Predictions of a model fitted to DFT (not first-principles results)

Q: What does ML-r2SCAN give for MgTi6Al4V26 (space group R-3m)?
A: The cohesive energy of the solid is 4.53 eV/atom.